Properties predicted by machine learning (not calculations).

Cu2HgSnSe2O2 [Pmn2_1] | ML-HSE06 | estimated bandgap 0.14 eV
Cu2ScO4 [C2/c] | ML-GW (G0W0@r2SCAN) | estimated bandgap 0.98 eV
Bi6MnSe10 [R-3m] | ML-HSE06 | estimated bandgap 0.96 eV
Cs2Lu2Al3TlO10 [I-42m] | ML-HSE06 | estimated bandgap 3.45 eV
Cs2TiSi4O11·2H2O [P2_1/c] | ML-HSE06 | estimated bandgap 5.47 eV
CsSr2Cd2Sb3 [Pnma] | ML-HSE06 | estimated bandgap 0.75 eV
AgBeInO3 [R3] | ML-G0W0 with spin-orbit coupling | estimated bandgap 2.22 eV
Gd2BaO4 [P-4m2] | ML-HSE06 | estimated bandgap 4.45 eV
MgZrSnO4 [P2_1/c] | ML-HSE06 | estimated bandgap 2.88 eV
Al5As3Se3 [Pmc2_1] | ML-HSE06 | estimated bandgap 2.22 eV
CsAcSe2 [R-3m] | ML-HSE06 | estimated bandgap 3.14 eV
ScTiSbO6 [P4_2nm] | ML-HSE06 | estimated bandgap 3.68 eV
RaSr15Ga2GeO18 [P-1] | ML-HSE06 | estimated bandgap 1.60 eV
Cd2AuGeS4 [C2/c] | ML-HSE06 | estimated bandgap 0.09 eV
NaTl2Ga2AgB2Cl16 [P-1] | ML-HSE06 | estimated bandgap 5.12 eV
BaI2·2H2O [C2/c] | ML-GW (G0W0@r2SCAN) | estimated bandgap 6.26 eV